# Values estimated by a neural network for known or invented materials (not first-principles results)

With ML-RPBE, we obtain for AgScGeTiS₆(0001) in P312 a *CO adsorption energy ΔE from RPBE of -0.4 eV. Calculations on the O_N defect in lithium magnesium nitride (LiMgN) in P2₁/c with ML-HSE06 (remark: further charges may be stable) yield an ε(0/+1) − Ev of 3.1 eV. With an ML model of a dielectric-dependent hybrid + spin-orbit coupling, we obtain for a PbTiO₃/KNbO₃ heterostructure, coherently strained to (001)-oriented BaSnO₃ (remark: this method failed a lab check) an Ec(KNbO₃) - Ec(PbTiO₃) of -0.4 eV. With ML-r2SCAN with HSE06 band edges, we obtain for N on O's site in Ca6SnO8 in Fm-3m (remark: further charges may be stable) an ε(-1/0) − Ev of 2.6 eV.